Neural-network predictions.

ML-r²SCAN, quasi-harmonic to first order gives Fe₃V₂NbSi₆ [R3̄c] a r2SCAN-calculated average linear thermal expansivity at T = 300 K of 8.5 ×10⁻⁶ K⁻¹. ML-r²SCAN, quasi-harmonic to first order gives PtNiSc₂C [P4/mmm] a r2SCAN-calculated average linear thermal expansivity at T = 300 K of 8.4 ×10⁻⁶ K⁻¹. ML-r²SCAN+rVV10, quasi-harmonic to first order predicts that Al2SnSe4 [I4/m] has a r2SCAN-calculated average linear thermal expansivity at T = 300 K of 16.1 ×10⁻⁶ K⁻¹. ML-r²SCAN+rVV10 gives Ga₂S₅ [I4/m] an average linear thermal expansion coefficient at 300 K of 13.2 ×10⁻⁶ K⁻¹. ML-r2SCAN meta-GGA gives LiAl₄O₈H₃ [P2₁/m] an average linear thermal expansion coefficient at 300 K of 10.0 ×10⁻⁶ K⁻¹. ML-r²SCAN+rVV10, quasi-harmonic to first order gives Zn₂Ni₃Cu [P6/mmm] a r2SCAN-calculated average linear thermal expansivity at T = 300 K of 12.5 ×10⁻⁶ K⁻¹. ML-r²SCAN, quasi-harmonic to first order predicts that Au₄BaAs₂ [C2] has a r2SCAN-calculated average linear thermal expansivity at T = 300 K of 15.8 ×10⁻⁶ K⁻¹. ML-r2SCAN meta-GGA predicts that Ga₇ScP₈ [Cm] has an average linear thermal expansion coefficient at 300 K of 5.1 ×10⁻⁶ K⁻¹.